Formula  Space group  Functional  Birefringence at 589 nm
PbVLaSrO$_6$  P1  ML-r2SCAN+U shifted to the HSE06 gap  0.063
Cs$_2$CuZnS$_5$C$_5$N$_5$  Pmn2$_1$  ML-r2SCAN shifted to the HSE06 gap  0.251
Al$_4$Tl$_2$O$_9$  Pbam  ML-r2SCAN shifted to the HSE06 gap  0.069
Sc$_2$Cu$_2$SeS$_3$  C2  ML-r2SCAN shifted to the HSE06 gap  0.132
BiUSc$_4$Rb$_6$Se$_{12}$  Pm  ML-r2SCAN+rVV10 shifted to the HSE06 gap  0.35
Fr$_2$SrSe$_2$O$_6$  R$\bar{3}$m  ML-r2SCAN shifted to the HSE06 gap  0.116
Na$_3$CsO$_2$  P$\bar{4}$m2  ML-r2SCAN shifted to the HSE06 gap  0.0136
IrBiSr$_2$O$_6$  P$\bar{1}$  ML-r2SCAN shifted to the HSE06 gap  0.81
C6H6FSn  Pca21  ML-r2SCAN+rVV10 shifted to the HSE06 gap  0.133
Rb2Na8Te2Pb2O5  Fdd2  ML-r2SCAN+rVV10 shifted to the HSE06 gap  0.106
SnZn$_{15}$P$_8$N$_{24}$  P1  ML-r2SCAN shifted to the HSE06 gap  0.040
C$_{10}$H$_6$O$_2$N$_2$F$_6$  P$\bar{1}$  ML-r2SCAN+rVV10 shifted to the HSE06 gap  0.52
Zr$_2$FeVP$_4$O$_{14}$  P$\bar{1}$  ML-r2SCAN+U shifted to the HSE06 gap  0.079
In$_5$Cl$_4$Br  I4/mmm  ML-r2SCAN+rVV10 shifted to the HSE06 gap  0.034
Cs2KBi2Br9  P321  ML-r2SCAN shifted to the HSE06 gap+SOC  0.0105
Ca$_2$B$_2$O$_5$  P$\bar{1}$  ML-r2SCAN shifted to the HSE06 gap  0.074